# ML estimates for materials that may not exist (not first-principles results)

* TiN(100)/t-HfO2(001) stack: ML-r2SCAN+rVV10 (remark: this method failed a lab check) interfacial work of separation 1.3 J m⁻²
* Al(111)/α-W(100) stack: ML-r2SCAN+rVV10 (remark: this method failed a lab check) interfacial work of separation 4.7 J m⁻²